Surrogate-model predictions for known or invented materials (not first-principles results):

## Ir3Sb–a-ZrO2 interface
ML-DFT-r2SCAN results
remark: a learned potential made the glass
work of separation with slabs frozen at the interface geometry: 0.63 J/m2

## crystalline Mo3Ta–a-HfO2 interface
ML-DFT-r2SCAN results
remark: a learned potential made the glass
work of separation with slabs frozen at the interface geometry: 2.77 J/m2

## Ba3Y–a-Al2O3 interface
ML-DFT-r2SCAN results
remark: a learned potential made the glass
work of separation with slabs frozen at the interface geometry: 2.70 J/m2

## crystalline ScTiN2–a-HfSiO4 interface
ML-DFT-r2SCAN results
remark: a learned potential made the glass
work of separation with slabs frozen at the interface geometry: 1.15 J/m2

## BaTa on amorphous Al2O3 with 7 O/nm² between them
ML-DFT-r2SCAN results
remark: a learned potential made the glass
work of separation with slabs frozen at the interface geometry: 2.08 J/m2

## Hf3Sr–a-SiO2 interface
ML-DFT-r2SCAN results
remark: a learned potential made the glass
work of separation with slabs frozen at the interface geometry: 2.60 J/m2

## crystalline HfN on amorphous HfO2
ML-DFT-r2SCAN results
remark: a learned potential made the glass
work of separation with slabs frozen at the interface geometry: 2.78 J/m2

## crystalline V3Pt–a-Al2O3 interface
ML-DFT-r2SCAN results
remark: a learned potential made the glass
work of separation with slabs frozen at the interface geometry: 3.11 J/m2

## W3V–a-HfO2 interface
ML-DFT-r2SCAN results
remark: a learned potential made the glass
work of separation with slabs frozen at the interface geometry: 3.11 J/m2

## crystalline TaReC2–a-HfO2 interface, with 7 O/nm² at the interface
ML-DFT-r2SCAN results
remark: a learned potential made the glass
work of separation with slabs frozen at the interface geometry: 2.66 J/m2

## PtCd on amorphous ZrO2
ML-DFT-r2SCAN results
remark: a learned potential made the glass
work of separation with slabs frozen at the interface geometry: 1.03 J/m2

## Zn3Os–a-ZrO2 interface, with 2 O/nm² at the interface
ML-DFT-r2SCAN results
remark: a learned potential made the glass
work of separation with slabs frozen at the interface geometry: 2.06 J/m2

## Pd3Al–a-SiO2 interface
ML-DFT-r2SCAN results
remark: a learned potential made the glass
work of separation with slabs frozen at the interface geometry: 0.37 J/m2

## AuHf–a-Al2O3 interface
ML-DFT-r2SCAN results
remark: a learned potential made the glass
work of separation with slabs frozen at the interface geometry: 2.45 J/m2

## Cr3Nb on amorphous HfSiO4
ML-DFT-r2SCAN results
remark: a learned potential made the glass
work of separation with slabs frozen at the interface geometry: 1.91 J/m2

## BePd–a-Al2O3 interface
ML-DFT-r2SCAN results
remark: a learned potential made the glass
work of separation with slabs frozen at the interface geometry: 1.83 J/m2

## Nb3La–a-HfO2 interface, with 4.5 O/nm² at the interface
ML-DFT-r2SCAN results
remark: a learned potential made the glass
work of separation with slabs frozen at the interface geometry: 3.14 J/m2

## Tl3V on amorphous ZrO2
ML-DFT-r2SCAN results
remark: a learned potential made the glass
work of separation with slabs frozen at the interface geometry: 0.58 J/m2

## largely disordered NiSr on amorphous HfO2
ML-DFT-r2SCAN results
remark: a learned potential made the glass
work of separation with slabs frozen at the interface geometry: 2.91 J/m2

## crystalline Ni3NbN4–a-HfO2 interface, with 2 O/nm² at the interface
ML-DFT-r2SCAN results
remark: a learned potential made the glass
work of separation with slabs frozen at the interface geometry: 2.89 J/m2

## Ru3Zr–a-SiO2 interface
ML-DFT-r2SCAN results
remark: a learned potential made the glass
work of separation with slabs frozen at the interface geometry: 1.69 J/m2

## HfLu–a-HfO2 interface
ML-DFT-r2SCAN results
remark: a learned potential made the glass
work of separation with slabs frozen at the interface geometry: 3.94 J/m2

## MgCu–a-ZrO2 interface, with 4.5 O/nm² at the interface
ML-DFT-r2SCAN results
remark: a learned potential made the glass
work of separation with slabs frozen at the interface geometry: 3.62 J/m2

## Fe3Be–a-HfO2 interface, with 4.5 O/nm² at the interface
ML-DFT-r2SCAN results
remark: a learned potential made the glass
work of separation with slabs frozen at the interface geometry: 3.23 J/m2